For the model, Rb0.25Ag0.75LiO gets an ML-estimated elastic constant C11 of 73 GPa.